# Properties predicted by machine learning for known or invented materials (not simulated directly)

1. PtNi2C2 (space group R-3m, #166): ML-r2SCAN estimated energy gap 0.00 eV
2. Ba4In8AsP7 (space group P3m1, #156), native phosphorus interstitial (P_i): ML-r2SCAN+rVV10 with HSE06 band edges (remark: further charges may be stable) transition level ε(0/1-) measured from the VBM 0.27 eV